tetragonal MgZnSn2As4 (space group I-4), point defect Li_Mg, at the defect's most favorable μ limit by ML-r2SCAN+rVV10 with HSE06 band edges (remark: further charges may be stable) => defect formation energy E^f for a mid-gap Fermi level 0.50 eV